Estimates, from a fitted model

Columns: ML-estimated highest optical phonon frequency [THz]; ML-estimated formation enthalpy [eV per atom]; ML-estimated room-temperature thermal conductivity [W/(cm K)]
Zn₂HgPbS₅ = 11 -0.57 0.0077
KSeCP = 47 -0.24 0.018
AgSe₂I = 6.6 -0.11 0.0045